# Neural-network predictions for real and hypothetical materials

According to ML-r²SCAN+U, CoAs2O6 in No. 38 has a hole effective mass of 8.4 m0.
At the ML-r²SCAN level, NaBa3NpO6 in No. 167 shows a hole effective mass of 19.3 m0.